Estimated by a model fitted to DFT

## Im-3m Na(111) on Pm-3m NdHg(110)
ML-predicted r2SCAN+rVV10 results
ideal work of separation (W_sep): 0.87 J/m²

## P63/mmc Nb2AlC(0001) on Pnma Ir2Si(010)
ML-predicted r2SCAN+rVV10 results
ideal work of separation (W_sep): 5.94 J/m²

## Y₂Ge₂O₇(001) [P4₃2₁2]/CaTe(100) [Fm-3m] interface
ML-predicted r2SCAN+rVV10 results
ideal work of separation (W_sep): 0.77 J/m²

## ScAs(100) [Fm-3m]/Zr₂Ni(110) [I4/mcm] interface
ML-predicted r2SCAN+rVV10 results
ideal work of separation (W_sep): 2.32 J/m²